Estimated by a model fitted to DFT

Calculations on ThRh₃(111) [Pm3̄m]/SrCaSi(100) [Pnma] with surrogate r²SCAN+rVV10 (remark: this method failed a lab check: work of separation) yield a separation work of 2.28 J/m^2.
With surrogate r²SCAN+rVV10, we obtain for Ni₃Si(110) [Pm3̄m]/Ni₂Si(100) [Pnma] a separation work of 4.95 J/m^2.